# ML estimates

We ran ML-r2SCAN+rVV10 on the (010) surface plane of Nd$_{6}$CoS$_{2}$ (neodymium cobalt sulfide) [#26] and found that its tensile surface stress averaged over directions is 0.37 N/m.
We ran ML-r2SCAN+rVV10 on the (101) surface plane of DyScTe (dysprosium scandium telluride) [#129] and found that its tensile surface stress averaged over directions is 1.24 N/m.
When the (001) surface plane of BaCa$_{3}$Cu intermetallic [#11] is calculated with ML-r²SCAN, the tensile surface stress averaged over directions is 0.14 N/m.
When the (111) surface plane of ScMn$_{3}$C (scandium manganese carbide) [#221] is calculated with ML-r²SCAN, the tensile surface stress averaged over directions is 0.68 N/m.
When the (111) surface plane of Tm$_{2}$RhAl$_{8}$ intermetallic [#123] is calculated with ML-r²SCAN, the tensile surface stress averaged over directions is 1.39 N/m.
When the (102) surface plane of InGaS$_{3}$ (indium gallium sulfide) [#62] is calculated with ML-r2SCAN+rVV10, the tensile surface stress averaged over directions is 0.18 N/m.
When the (001) surface plane of Si$_{4}$In$_{3}$Ga [#123] is calculated with ML-r²SCAN, the tensile surface stress averaged over directions is 0.66 N/m.
When the (101) surface plane of YRuB$_{2}$ (yttrium ruthenium boride) [#62] is calculated with ML-r²SCAN, the tensile surface stress averaged over directions is 2.12 N/m.